{"compound": "Hg0.6875Mg0.3125S/Hg0.6875Zn0.3125S on AlAs0.5625P0.4375(001)", "method": "ML-HSE06 + SOC", "predicted band gap Eg of the second layer [eV]": 1.0}
{"compound": "interface of In0.125Al0.125Ga0.75N with In0.125Al0.375Ga0.5N on a (10−10) Al0.5625Ga0.4375N substrate", "method": "ML-HSE06 + SOC", "predicted band gap Eg of the second layer [eV]": 3.4}
{"compound": "Al0.75Ga0.25P/Hg0.6875Zn0.3125S0.0625Se0.5625Te0.375 on GaSb(001)", "method": "ML-HSE06 + SOC", "predicted band gap Eg of the second layer [eV]": 0.23}
{"compound": "interface of Si0.125Ge0.875 with In0.3125Ga0.6875P on a (001) Si0.875Sn0.125 substrate", "method": "ML-HSE06 + SOC", "predicted band gap Eg of the second layer [eV]": 1.9}
{"compound": "interface of In0.875Ga0.125As with Al0.625Ga0.375As on a (001) In0.25Al0.75As substrate", "method": "ML-HSE06 + SOC", "predicted band gap Eg of the second layer [eV]": 1.8}
{"compound": "interface of Hg0.3125Zn0.6875Se0.875Te0.125 with Hg0.5625Cd0.4375Te on a (001) ZnTe substrate", "method": "ML-HSE06 + SOC", "predicted band gap Eg of the second layer [eV]": 0.30}
{"compound": "GaP/GaAs on GaAs(001)", "method": "ML-HSE06 + SOC", "predicted band gap Eg of the second layer [eV]": 1.3}
{"compound": "interface of In0.375Al0.625Sb with GaSb on a (001) GaSb substrate", "method": "ML-HSE06 + SOC", "predicted band gap Eg of the second layer [eV]": 0.58}
{"compound": "interface of AlAs0.9375Sb0.0625 with GaAs0.0625P0.9375 on a (001) GaP substrate", "method": "ML-HSE06 + SOC", "predicted band gap Eg of the second layer [eV]": 2.2}
{"compound": "In0.4375Ga0.5625As0.6875P0.3125/In0.125Al0.4375Ga0.4375As on GaAs(001)", "method": "ML-HSE06 + SOC", "predicted band gap Eg of the second layer [eV]": 1.8}
{"compound": "interface of In0.1875Al0.125Ga0.6875As with Al0.6875Ga0.3125As on a (110) Ge substrate", "method": "ML-HSE06 + SOC", "predicted band gap Eg of the second layer [eV]": 1.9}
{"compound": "interface of Zn0.3125Cd0.6875Se with Cd0.3125Mg0.6875S0.125Te0.875 on a (001) GaAs0.125Sb0.875 substrate", "method": "ML-HSE06 + SOC", "predicted band gap Eg of the second layer [eV]": 2.1}
{"compound": "InP/Al0.25Ga0.75As0.875P0.125 on AlAs0.9375P0.0625(001)", "method": "ML-HSE06 + SOC", "predicted band gap Eg of the second layer [eV]": 1.7}
{"compound": "interface of ZnSe with Si0.34375Ge0.65625 on a (001) InP substrate", "method": "ML-HSE06 + SOC", "predicted band gap Eg of the second layer [eV]": 0.46}
{"compound": "interface of In0.125Al0.875As0.25Sb0.75 with In0.8125Al0.125Ga0.0625As on a (110) CdTe substrate", "method": "ML-HSE06 + SOC", "predicted band gap Eg of the second layer [eV]": 0.12}
{"compound": "In0.3125Ga0.6875As/Si on GaAs(001)", "method": "ML-HSE06 + SOC", "predicted band gap Eg of the second layer [eV]": 0.7}
{"compound": "In0.5625Ga0.4375As0.875P0.125/In0.1875Al0.125Ga0.6875Sb on In0.25Ga0.75As(001)", "method": "ML-HSE06 + SOC", "predicted band gap Eg of the second layer [eV]": 0.53}
{"compound": "In0.75Al0.25As0.625Sb0.375/In0.1875Al0.75Ga0.0625As0.8125Sb0.1875 on InP(001)", "method": "ML-HSE06 + SOC", "predicted band gap Eg of the second layer [eV]": 1.7}
{"compound": "ZnS0.1875Te0.8125/In0.5625Al0.4375As0.0625P0.9375 on Al0.5625Ga0.4375P(001)", "method": "ML-HSE06 + SOC", "predicted band gap Eg of the second layer [eV]": 1.7}
{"compound": "interface of Zn0.5625Mg0.4375Se0.9375Te0.0625 with GaP0.3125Sb0.6875 on a (001) In0.375Al0.625As substrate", "method": "ML-HSE06 + SOC", "predicted band gap Eg of the second layer [eV]": 0.9}
{"compound": "interface of Zn0.125Mg0.875S0.8125Te0.1875 with In0.3125Al0.6875As0.25Sb0.75 on a (110) InAs substrate", "method": "ML-HSE06 + SOC", "predicted band gap Eg of the second layer [eV]": 1.3}
{"compound": "interface of MgS0.1875Se0.8125 with In0.75Ga0.25As on a (001) GaAs0.625Sb0.375 substrate", "method": "ML-HSE06 + SOC", "predicted band gap Eg of the second layer [eV]": 0.49}
{"compound": "GaAs0.5Sb0.5/In0.75Ga0.25As0.5P0.5 on InP(001)", "method": "ML-HSE06 + SOC", "predicted band gap Eg of the second layer [eV]": 0.9}
{"compound": "interface of In0.6875Al0.125Ga0.1875As0.875Sb0.125 with In0.625Al0.375As0.375Sb0.625 on a (001) In0.125Al0.875Sb substrate", "method": "ML-HSE06 + SOC", "predicted band gap Eg of the second layer [eV]": 0.7}
{"compound": "interface of In0.125Ga0.875P with Al0.6875Ga0.3125As0.875P0.125 on a (001) GaAs substrate", "method": "ML-HSE06 + SOC", "predicted band gap Eg of the second layer [eV]": 2.0}
{"compound": "interface of Ge0.90625Sn0.09375 with Si0.5Ge0.5 on a (001) Si0.5Ge0.5 substrate", "method": "ML-HSE06 + SOC", "predicted band gap Eg of the second layer [eV]": 1.0}
{"compound": "interface of InAs0.5P0.5 with InP on a (001) In0.875Al0.125P substrate", "method": "ML-HSE06 + SOC", "predicted band gap Eg of the second layer [eV]": 1.4}
{"compound": "interface of In0.25Ga0.75Sb with Zn0.3125Cd0.6875S0.4375Se0.5625 on a (110) In0.625Ga0.375As substrate", "method": "ML-HSE06 + SOC", "predicted band gap Eg of the second layer [eV]": 1.8}
{"compound": "interface of AlAs with In0.4375Al0.5625As0.1875Sb0.8125 on a (110) GaSb substrate", "method": "ML-HSE06 + SOC", "predicted band gap Eg of the second layer [eV]": 1.1}
{"compound": "interface of In0.625Ga0.375As0.125P0.875 with In0.3125Al0.6875As on a (001) InAs substrate", "method": "ML-HSE06 + SOC", "predicted band gap Eg of the second layer [eV]": 1.2}
{"compound": "interface of In0.625Ga0.375As with Cd0.875Mg0.125S on a (001) CdS substrate", "method": "ML-HSE06 + SOC", "predicted band gap Eg of the second layer [eV]": 2.3}
{"compound": "In0.3125Ga0.6875Sb/InP0.8125Sb0.1875 on InAs(110)", "method": "ML-HSE06 + SOC", "predicted band gap Eg of the second layer [eV]": 0.64}